Estimates for ideal, clean interfaces

Within ML-estimated r2SCAN+rVV10, a film of antiperovskite Ti3AlC(110) on monoclinic Nb2Se3(10-1) is found to have a work of separation of 2.8 J/m².
a film of η′-Cu6Sn5(100) on cubic TiPtGe(110) was studied in ML-estimated r2SCAN+rVV10 (remark: this method failed a lab check: work of separation), where its work of separation equals 2.5 J/m².
Within ML-estimated r2SCAN+rVV10, a film of 1T-PtTe2(0001) on orthorhombic BaCO3(100) (remark: this method failed a lab check: work of separation) is found to have a work of separation of 0.3 J/m².
Within ML-estimated r2SCAN+rVV10, a film of hexagonal V2AlC(0001) on rhombohedral Zr3O(11-23) is found to have a work of separation of 4.1 J/m².
a film of orthorhombic TaNi3(010) on cubic InAs(100) was studied in ML-estimated r2SCAN+rVV10 (remark: this method failed a lab check: work of separation), where its work of separation equals 3.5 J/m².
Within ML-estimated r2SCAN+rVV10, a film of CsCl-type NdCd(100) on cubic Laves phase HfMo2(100) is found to have a work of separation of 3.7 J/m².
Fd-3m PrMg2(111) on Fm-3m Co2MnSn(110) was studied in ML-estimated r2SCAN+rVV10, where its work of separation equals 2.6 J/m².
a film of hexagonal PdTe(10-10) on cubic NiAl(110) was studied in ML-estimated r2SCAN+rVV10, where its work of separation equals 1.8 J/m².
Within ML-estimated r2SCAN+rVV10, a film of cubic FeSi(110) on cubic LaP(100) is found to have a work of separation of 1.8 J/m².
I-43d Y2C3(100) on P4/nmm PrOCl(001) was studied in ML-estimated r2SCAN+rVV10 (remark: this method failed a lab check: work of separation), where its work of separation equals 0.6 J/m².
a film of fcc Au(111) on AuCu3-type TmIn3(110) was studied in ML-estimated r2SCAN+rVV10, where its work of separation equals 2.3 J/m².
a film of hexagonal NbSe2(0001) on cubic ZrB12(111) was studied in ML-estimated r2SCAN+rVV10, where its work of separation equals 1.4 J/m².
Within ML-estimated r2SCAN+rVV10, Cmcm LaRh(010) on Fm-3m LiCl(100) (remark: this method failed a lab check: work of separation) is found to have a work of separation of 0.4 J/m².
Within ML-estimated r2SCAN+rVV10, a film of cubic NiMnSb(111) on orthorhombic Y3Ge5(010) is found to have a work of separation of 2.2 J/m².
Within ML-estimated r2SCAN+rVV10, P-3m1 Sc2C(10-10) on Ibam Ba2ZnBi2(110) (remark: this method failed a lab check: work of separation) is found to have a work of separation of 1.1 J/m².
a film of α-Po(100) on ferroelectric orthorhombic HfO2(110) was studied in ML-estimated r2SCAN+rVV10 (remark: this method failed a lab check: work of separation), where its work of separation equals 0.6 J/m².
a film of tetragonal Zr5Te4(110) on orthorhombic SrSi6N8(010) was studied in ML-estimated r2SCAN+rVV10 (remark: this method failed a lab check: work of separation), where its work of separation equals 1.3 J/m².
Within ML-estimated r2SCAN+rVV10, Fm-3m Pd(111) on R-3c TeO3(0001) (remark: this method failed a lab check: work of separation) is found to have a work of separation of 2.6 J/m².
Within ML-estimated r2SCAN+rVV10, Co(0001) deposited on TiAl-terminated Ti3AlC(001) (remark: this method has passed no lab check, and failed one on pairs that react) is found to have a work of separation of 3.7 J/m².
Within ML-estimated r2SCAN+rVV10, a film of tetragonal BaNb4O6(100) on tetragonal LaCuOSe(100) (remark: this method failed a lab check: work of separation) is found to have a work of separation of 1.7 J/m².
a film of face-centered cubic Ag(110) on rhombohedral NaHF2(11-20) was studied in ML-estimated r2SCAN+rVV10 (remark: this method failed a lab check: work of separation), where its work of separation equals 0.4 J/m².
Within ML-estimated r2SCAN+rVV10, a film of α-Al(100) on trigonal SrZn2P2(10-11) (remark: this method failed a lab check: work of separation) is found to have a work of separation of 0.8 J/m².
a film of B2 HoRh(110) on orthorhombic SrNbO3(100) was studied in ML-estimated r2SCAN+rVV10, where its work of separation equals 2.5 J/m².
P6/mmm LaZn5(10-10) on Pnma CaZrO3(100) was studied in ML-estimated r2SCAN+rVV10 (remark: this method failed a lab check: work of separation), where its work of separation equals 1.8 J/m².
Within ML-estimated r2SCAN+rVV10, P63/mmc Dy(10-10) on P21/m MoTe2(001) is found to have a work of separation of 1.7 J/m².
Fm-3m Co(111) on Cmcm ScGe(001) was studied in ML-estimated r2SCAN+rVV10, where its work of separation equals 2.9 J/m².
a film of cubic Yb(111) on cubic BAs(111)B was studied in ML-estimated r2SCAN+rVV10 (remark: this method failed a lab check: work of separation), where its work of separation equals 2.2 J/m².
Within ML-estimated r2SCAN+rVV10, a film of rhombohedral Ti5Al2C3(0001) on tetragonal ZnCN2(110) (remark: this method failed a lab check: work of separation) is found to have a work of separation of 2.2 J/m².
Within ML-estimated r2SCAN+rVV10, Pnma IrSi(101) on Fm-3m Rb2S(111) (remark: this method failed a lab check: work of separation) is found to have a work of separation of 0.5 J/m².
Within ML-estimated r2SCAN+rVV10, a film of rutile IrO2(100) on cubic Li3Sb(100) (remark: this method failed a lab check: work of separation) is found to have a work of separation of 3.1 J/m².
Within ML-estimated r2SCAN+rVV10, a film of rock-salt InTe(111) on monoclinic PbTi3O7(001) (remark: this method failed a lab check: work of separation) is found to have a work of separation of 0.6 J/m².
Within ML-estimated r2SCAN+rVV10, a film of cubic LaNi2(100) on orthorhombic Bi2TeO6(010) (remark: this method failed a lab check: work of separation) is found to have a work of separation of 3.5 J/m².